compound  space group  system  functional  remark  E(1+/0) - E_VBM [eV]
BaIn2O4  P2_1/c  point defect Sn_In  ML-r2SCAN with HSE06 band edges  further charges may be stable  2.7
aluminum orthovanadate (AlVO4)  Cmcm  vanadium antisite on the Al site  ML-r2SCAN with HSE06 band edges  further charges may be stable  2.4
Y3Cu3Sb4  I-43d  point defect Mg_Cu  ML-r2SCAN with HSE06 band edges  further charges may be stable  0.6
CCdTS (Cu2CdSnS4)  I-42m  point defect Li_i  ML-r2SCAN with HSE06 band edges  further charges may be stable  1.1
barium monoferrite (BaFe2O4)  P2_1/m  point defect Ni_Fe  ML-r2SCAN with HSE06 band edges  further charges may be stable  1.1
silicon diphosphate (SiP2O7)  P6_3/m  point defect V_Si  ML-r2SCAN with HSE06 band edges  further charges may be stable  1.6
Be2BCN  Pmmn  point defect N_Be  ML-DD-RSH-CAM  further charges may be stable  0.9
SrSiO3  R3c  Si vacancy  ML-r2SCAN with HSE06 band edges  further charges may be stable  1.1